Rough figures, taken from calculations and perturbed at random

approximate HSE06 predicts that a nearest-neighbor pair of an O_i interstitial and Al on the Si site in 4H-SiC has an energy gain upon Al_Si(-1) + O_i(-2) → Al_Si–O_i(-3) of -0.43 eV. approximate HSE06 predicts that a single Al atom replacing Si as a nearest neighbour of a single As atom replacing Si in alpha-quartz SiO2 has a binding energy of the pair in charge state 0 of 1.23 eV. approximate HSE06 predicts that the H_i defect immediately neighbouring the Li_Al substitutional defect in w-AlN has an association energy for Li_Al(-2) + H_i(-1) → Li_Al–H_i(-3) of -0.63 eV. approximate HSE06 gives F substituting for O directly beside N on the O sublattice in monoclinic HfO2 (remark: F_O–N_O(+6) may not be converged; N_O(+5) may not be converged) a binding energy (attraction positive) for F_O(+1) + N_O(+5) → F_O–N_O(+6) of -0.51 eV. approximate HSE06 gives the 1NN complex of one O atom in an interstitial position with a single O interstitial in Hf0.5Zr0.5O2 in hafnia's polar orthorhombic form, with Hf and Zr in alternate (001) planes (remark: O_i–O_i(-4) may not be converged) a pair binding energy at total charge -4 of 0.65 eV. approximate HSE06 gives phosphorus at a silicon site paired with sulfur on the silicon site in diamond cubic Si a pair binding energy (P_Si(+1) + S_Si(0) + e⁻ → P_Si–S_Si(0)) of 1.14 eV. approximate HSE06 predicts that substitutional Ga on the Al sublattice paired with an extra, interstitial H atom in θ-Al2O3 [C2/m] has a complex binding energy with E_F at mid-gap of 0.27 eV. approximate HSE06 gives H at an interstitial site and Y substituting for Ca on neighbouring sites in cubic CaF2 (remark: the host may rearrange around Y_Ca–H_i(-1)) a binding energy of the -1 complex of 0.46 eV. approximate HSE06 gives a vacancy of O next to a vacancy of Zn in wurtzite ZnO [P63mc] a binding energy evaluated at mid-gap of 2.64 eV. approximate HSE06 gives the Cu_Ga substitutional defect directly beside substitutional Se on the As site in zinc-blende GaAs a complex binding energy with E_F at mid-gap of 1.05 eV. approximate HSE06 predicts that a selenium atom occupying a phosphorus site next to substitutional zinc on the indium sublattice in zinc-blende InP [F-43m] has a stabilization energy of the pair in Se_P(+1) + Zn_In(-1) → Se_P–Zn_In(0) of 0.88 eV. approximate HSE06 predicts that the C-on-O substitution paired with the Mg_Ga substitutional defect at nearest-neighbour distance in monoclinic Ga2O3 (remark: the host may rearrange around C_O–Mg_Ga(+1); the host may rearrange around C_O(+2)) has an energy gain upon C_O(+2) + Mg_Ga(-1) → C_O–Mg_Ga(+1) of 0.78 eV. approximate HSE06 gives a complex of F in place of one N atom and a Si atom occupying a Ga site in wurtzite GaN a binding energy (positive if they attract) (F_N(0) + Si_Ga(+1) → F_N–Si_Ga(+1)) of 0.02 eV. approximate HSE06 predicts that Ge on La's site next to Hf on La's site in hexagonal La2O3 (remark: the host may rearrange around Ge_La–Hf_La(-2)) has a complex binding energy, Ge_La(-3) + Hf_La(+1) → Ge_La–Hf_La(-2) of 0.62 eV. approximate HSE06 predicts that an O_i interstitial beside B replacing a Ge atom in zinc-blende SiGe [F-43m] (an ordered alloy) has a neutral complex dissociation energy of 0.47 eV. approximate HSE06 predicts that substitutional Al on the Zn sublattice next to Mg substituting for Zn in InGaZnO4 [P2/m] (an ordered alloy) has a binding energy (positive if they attract) (between neutral defects) of 0.2 eV. approximate HSE06 predicts that C replacing an O atom next to a H interstitial in monoclinic ZrO2 has an association energy for C_O(0) + H_i(+1) → C_O–H_i(+1) of 1.65 eV.